Neural-network predictions for known or invented materials.

## YBiTe (space group P4/nmm), neutral tellurium-site vacancy (V_Te), Te-rich
ML-r2SCAN+rVV10 results
defect formation enthalpy ΔH_f: 2.91 eV

## CaMgAlGeAu2 (space group R3)
ML-DFT (r2SCAN) results
predicted energy band gap: 0.00 eV

## UO2(SO3) (space group P2_1/m), (100) surface plane
ML-r2SCAN+D4 results
ionisation energy: 6.95 eV

## InAs0.875P0.125/AlAs0.8125P0.1875, (001) orientation, at the in-plane lattice constant of InP
ML-HSE06 + spin-orbit coupling results
remark: this method failed a lab check
conduction band offset of AlAs0.8125P0.1875 with respect to InAs0.875P0.125: 0.64 eV

## Rb2MgF4 (space group Pnma), (010) surface
ML-DFT (r2SCAN) results
specific surface energy: 0.33 J m⁻²

## Ba2MgV6In3Ge8 (space group P-4m2)
ML-DFT (r2SCAN) results
G-modulus: 56 GPa

## Sm3NS3 (space group Pnma), (100) surface plane
ML-DFT (r2SCAN) results
specific surface energy: 0.56 J m⁻²

## Sc26Pd3C9S13O (space group R-3m)
ML-DFT (r2SCAN) results
formation energy from the elements: -1.60 eV/atom

## Ag2CrO4 (space group I-42m), (001) surface
ML-DFT (r2SCAN) results
specific surface energy: 0.30 J m⁻²

## ZrPd3/Si (111) stack
ML-r2SCAN with HSE06 band edges results
remark: this method failed a lab check
Schottky barrier Φ_n: 0.58 eV

## Ba3YScS6 (space group R-3c)
ML-DD-r2SCANH with spin-orbit coupling results
predicted energy band gap: 3.65 eV

## a-SiO2/a-HfO2 (Ti oxide layer, 10.9×10¹⁴ cations cm⁻²)
ML-DFT (r2SCAN) results
remark: a learned potential made the glass; this method failed a lab check; the HfO2 is largely crystalline
threshold voltage shift: -0.090 V